crystal  space group  method  remark  result
Si37H28O4  I-4, no. 82  ML-r²SCAN+rVV10  -  effective hole mass 2.83 m_0
P-4m2 InGaP2(001) [zincblende (100)] on Fd-3m Si(110)  -  ML-r²SCAN+rVV10 with HSE06 band edges  -  valence band offset E_v(InGaP2) − E_v(Si) -0.25 eV
junction between AlxGa1−xN (x = 0.5) and CdxZn1−xO (x = 0.0625), (0001) orientation, at the in-plane lattice constant of GaN  -  ML-HSE06+SOC  this method failed a lab check  conduction band offset E_c(Cd0.0625Zn0.9375O) − E_c(Al0.5Ga0.5N) -1.14 eV
BaPt2Zn  R-3m  ML-DFT-r2SCAN  -  E_f -0.76 eV atom⁻¹